# Values estimated by a neural network for materials that may not exist (not calculations)

ML-r²SCAN gives Rh3NiHf2Ca (#139) an elastic modulus c66 of 65.2 GPa.

ML-r²SCAN predicts that RbAlBPa2O9H (#14) has an elastic modulus c66 of 32.1 GPa.

ML-r²SCAN predicts that Nb4Y6Ge8Sb10C3 (#8) has an elastic modulus c66 of 61.6 GPa.

ML-r²SCAN predicts that MgCa2Ba (#139) has an elastic modulus c66 of 13.2 GPa.